Values estimated by a neural network for possibly hypothetical materials:

amorphous Te$_{61}$Se$_{22}$Si$_{17}$ was studied in an ML model of a learned potential, where its specific mass equals 4.65 g/cc.